Values estimated by a neural network for known or invented materials (not first-principles results):

formula & space group & functional & m$_{e}$* [m_e] \\
\hline
ZnV2O6 & Pbcn & ML-r2SCAN+U & 4.2 \\
FeIn$_{2}$TlO$_{6}$ & R3, #146 & ML-r2SCAN+U & 0.254 \\